{"formula": "SrTiO3/NaNbO3 heterostructure, (001) orientation, at the in-plane lattice constant of SrTiO3", "xc": "an ML model of a dielectric-dependent hybrid + spin-orbit coupling", "remark": "this method failed a lab check", "barrier height for electrons going from SrTiO3 to NaNbO3 [eV]": -0.36}